Estimates, from a fitted model

Columns: ML-estimated formation energy [eV/at.]; ML-estimated modulus of compression [GPa]; ML-estimated Debye temperature θ_D [K]
Eu₂GeO₄ (P2₁/c) = -2.87 85 330
CrRh₃ = -0.12 232 480
Ge0.03As0.97S = -0.17 11.2 170
TiSe5S3 = -0.41 15.5 170
Cs₄CdGeBr₁₀ = -1.53 12.8 120
TbIO = -3.00 40.7 200
CrAs₂ = -0.22 121 430
HoScOF₄ = -4.23 107 410
MgSn3 = -0.13 43.8 190
La₆AgOsCl₁₂ = -2.21 35.0 190
Mn2InF7 = -2.84 76 350
NiN2 = 0.24 208 630
PrV₃Se₉ = -0.93 49.2 220
Y₂Hg₂O₂ (C2/m) = -2.10 84 250
Ho₂Mg₀.₀₈Cu₀.₉₂B₄O₁₀ (P2₁/c) = -2.96 160 590
Ir₃Rb₇ = 0.22 11.7 95
K₈Fe₂O₇ = -1.65 42.2 290
Cl₄Sr₅ = -1.93 26.4 210
LaSi2C9 = -0.02 123 600
IrSi2 (Cmcm) = -0.51 203 320
VSnPd₂ = -0.41 147 210
ErCd₃PCl₆ = -1.49 30.5 190
Ag₄Ge₅O₁₂ = -1.42 121 350
Rb2LiGdCl6 = -2.43 23.4 210
NdAgF₄ = -3.25 81 280
Ca₂MgN₂ = -0.94 86 510
Rh0.28Cr0.72O2 = -1.68 228 600
Pd5In6 = -0.61 114 240
Cs₂SCl₆ = -1.24 13.3 150
GdHfF₇ = -4.17 54 310
YOBr = -3.31 42.9 260
YbGdO₃ (C2/m) = -3.77 149 390